# Estimates from a network trained on simulations (not calculations)

Formula, Space group, Functional, Elastic tensor component C13 [GPa]
YSc4Si4Ni2Pd6, No. 65, ML-r²SCAN, 113
BaAgPb, P63mc, ML-r²SCAN, 21
Cd2OPo, No. 36, ML-r²SCAN, 38
erbium gallium sulfide Er5GaS4, No. 69, ML-r2SCAN+rVV10, 50